Approximate values from a learned model for materials that may not exist.

LaNi3P (space group I4mm, tetragonal) / ML-r2SCAN / bulk modulus B_0: 135 GPa
Cs3Mo2O8 (space group C2/m) / ML-r2SCAN+U / bulk modulus B_0: 22 GPa
CoIrCuGe2 (space group P3m1, trigonal) / ML-r2SCAN / bulk modulus B_0: 168 GPa
Mg2Pa2O7 (space group P2_1/c, monoclinic) / ML-r2SCAN / bulk modulus B_0: 137 GPa
Sn16IrGe11 (space group P-4, tetragonal) / ML-r2SCAN / bulk modulus B_0: 54 GPa
HfZn2Al5 (space group C2/m, monoclinic) / ML-r2SCAN / bulk modulus B_0: 99 GPa
LiSi2P3 (space group Cmc2_1, orthorhombic) / ML-r2SCAN+rVV10 / bulk modulus B_0: 70 GPa
Ba10Sr2Hf3Ir3Au12 (space group Immm, orthorhombic) / ML-r2SCAN / bulk modulus B_0: 44 GPa
ordered La3Al0.5In0.5Si2 (space group P4mm, tetragonal) / ML-r2SCAN / bulk modulus B_0: 59 GPa
Rh2RuH6 (space group Fm-3m, cubic) / ML-r2SCAN / bulk modulus B_0: 195 GPa
Rb3TlV2O8 (space group P-3m1, trigonal) / ML-r2SCAN / bulk modulus B_0: 46 GPa
Sc2ZrP2 (space group P4/mbm) / ML-r2SCAN / bulk modulus B_0: 115 GPa